| formula | space group | theory | visible transmittance T_vis at a film thickness of 10 nm [%] |
|---|---|---|---|
| tetragonal CaRh6Ag2 | P4_2/mnm, tetragonal | ML-DFT-r2SCAN | 19 |